Crystal  Space group  Method  Lowest plasma frequency [eV]
TaV₂O₆  P4₂/mnm  ML-r2SCAN  0.47
Sc2Pt2InSi3  Cm  ML-r2SCAN  2.21
Mg₂Ir₄PdGe  P4/mmm  ML-r2SCAN  4.24
FeAlNi₂  P4/mmm  ML-r2SCAN  5.39
ScCoPtB2  I-4m2  ML-r2SCAN  4.24
Sr₃Ca₂Sn₂  P3m1  ML-r2SCAN  0.61
ZnMn₃O₆  Cmmm  ML-r2SCAN  0.90
SrCuZrBi₃  P4/mmm  ML-r2SCAN  1.51